Neural-network predictions for real and hypothetical materials (not first-principles results)

Within ML-r2SCAN+rVV10, F6 Ge1 O1 Si1 in R3m is found to have an estimated band gap of 5.8 eV.
Within ML-r2SCAN+U, CoMgCrO4 in P4122 (at 300 K) is found to have a κ_lat without phonon-isotope scattering of 37 W/(m·K).
Neodymium diffusion via vacancies in Nd2 Te3 in R-3m (ion charge: 3, path: the easiest) was studied in ML-HSE06 on a learned potential's paths, where its migration barrier equals 1.3 eV.
Within ML-r2SCAN with HSE06 band edges, AuCu₃ on top of CdS(10-10) (remark: this method failed a lab check) is found to have a Schottky barrier Φn of 0.4 eV.
ErSi on top of GaN(10-10) was studied in ML-r2SCAN meta-GGA, where its interface energy per unit area equals 0.8 J m-2.
the O2 Ta1(102) surface in I4₁/amd was studied in ML-r2SCAN meta-GGA, where its E_surf equals 1.2 J m-2.
Ga1 Ge3 Ni4 in P-6m2 was studied in ML-r2SCAN meta-GGA (remark: without LO-TO splitting), where its top zone-centre optical mode equals 304 1/cm.
the Lu2 Mg1 N10 Ta2 Ti3(100) surface in P-1 was studied in ML-r2SCAN meta-GGA, where its valence band maximum below the vacuum level equals 4.5 eV.
Within ML-r2SCAN+U, Mo6 O24 Te2 W1 in P-1 is found to have a K0 of 43 GPa.
Within ML-r2SCAN+rVV10, Br4 Hg1 K1 Li1 in P2₁/m is found to have an enthalpy of formation of -1.3 eV/atom.
Within ML-HSE06 hybrid DFT, Al2 Te5 Zn2 in C2 is found to have an electronic contribution to the dielectric constant of 7.2.
Al1 Bi2 Ge6 Se3 in Ccce was studied in ML-r2SCAN+rVV10 (remark: without LO-TO splitting), where its top zone-centre optical mode equals 370 1/cm.
A strontium monovacancy in Cu1 La1 Se3 Sr1 in Pnma (under the most favorable growth conditions for the defect) was studied in ML-r2SCAN+rVV10 with HSE06 band edges (remark: further charges may be stable), where its defect formation energy E^f for a mid-gap Fermi level equals 0.7 eV.
Within ML-r2SCAN meta-GGA, Li4 O5 U1 in I4/m is found to have a K0 of 85 GPa.
ordered Sr₀.₆Ca₀.₄O in P2₁/m was studied in ML-r2SCAN+rVV10, where its K0 equals 102 GPa.
Within ML-r2SCAN with HSE06 band edges, HfRh on top of Ge(110) (remark: this method failed a lab check) is found to have a Schottky barrier Φn of 0.5 eV.